Within ML-DFT (r2SCAN), InPd$_{5}$Ta$_{4}$ in P4/mmm, #123 is found to have a real part of the dielectric constant at a wavelength of 633 nm of -8.7.